Estimated by a model fitted to DFT

Fm-3m Co2FeAl(110) on R-3m Y2C(10-14) / ML-estimated r²SCAN+rVV10 / work of separation: 2.43 J/m²
hexagonal VB2(10-12) deposited on hexagonal Hf(10-10) / ML-estimated r²SCAN+rVV10 / work of separation: 5.23 J/m²
tetragonal InGaP2(100) [zincblende (110)] deposited on spinel ZnAl2S4(110) / ML-estimated r²SCAN+rVV10 / work of separation: 0.65 J/m²
trigonal La2O2Se(0001) deposited on rhombohedral Bi2Se3(0001) / ML-estimated r²SCAN+rVV10 / work of separation: 0.48 J/m²
tetragonal Ca3BN3(110) deposited on orthorhombic SrCaSi(001) / ML-estimated r²SCAN+rVV10 / work of separation: 1.31 J/m²
monoclinic HfO2(10-1) deposited on orthorhombic Ca2SiO4(100) / ML-estimated r²SCAN+rVV10 / work of separation: 2.12 J/m²
Pm-3m FeCo(110) on I4/mmm TiGa3(112) / ML-estimated r²SCAN+rVV10 / work of separation: 3.83 J/m²
R-3m Ti5Al2C3(0001) on F-43m AlP(111)A / ML-estimated r²SCAN+rVV10 (remark: this method failed a lab check: work of separation) / work of separation: 3.22 J/m²
Im-3m Ta(110) on Pbcn FeAl3Si2(100) / ML-estimated r²SCAN+rVV10 / work of separation: 4.06 J/m²
CuZn(110)/CeO2(111) / ML-estimated r²SCAN+rVV10 (remark: this method failed a lab check: a work of adhesion's change between two substrates) / work of separation: 1.28 J/m²
CrB-type TaB(111) deposited on wurtzite-derived Zn2PN3(100) / ML-estimated r²SCAN+rVV10 (remark: this method failed a lab check: work of separation) / work of separation: 1.89 J/m²
hexagonal Zr5Ge3(10-10) deposited on rhombohedral RbHoO2(10-11) / ML-estimated r²SCAN+rVV10 (remark: this method failed a lab check: work of separation) / work of separation: 1.45 J/m²